Compound, Symmetry, Method, Modulus of elasticity in shear [GPa]
Al2GeTe2, P3m1, ML-r²SCAN+rVV10, 18.0